formula, method, remark, work of separation [J m⁻²]
InOF(101) covered by Lu2SiO5(10-1), ML-r²SCAN+rVV10, this method failed a lab check, 1.53
Ga4GeO8(001) covered by TiN(100), ML-r²SCAN+rVV10, this method failed a lab check, 1.70
Si2N2O(100) covered by TiC(100), ML-r²SCAN+rVV10, this method failed a lab check, 1.97
FeSe2(001) covered by rhombohedral GeTe(11-20), ML-r²SCAN+rVV10, this method failed a lab check, 0.89
SrS2(112) covered by Os(0001), ML-r²SCAN+rVV10, this method failed a lab check, 2.13
"Nb3Au(110) covered by TaSi2(0001), fit 4", ML-r²SCAN+rVV10, this method failed a lab check, 5.00
"TiGe2(010) covered by BaS(100), fit 4", ML-r²SCAN+rVV10, this method failed a lab check, 0.63
TlErS2(0001) covered by Ta2N(10-10), ML-r²SCAN+rVV10, this method failed a lab check, 1.00
"HfSiO4(101) covered by NiSb(10-11), fit 3", ML-r²SCAN+rVV10, this method failed a lab check, 1.25
Mg(10-10) covered by PtSi(011), ML-r²SCAN+rVV10, this method failed a lab check, 2.07
BaZrN2(001) covered by α-W(100), ML-r²SCAN+rVV10, this method failed a lab check, 1.94
WSe2(0001) covered by Pd20Te7(11-20), ML-r²SCAN+rVV10, this method failed a lab check, 0.68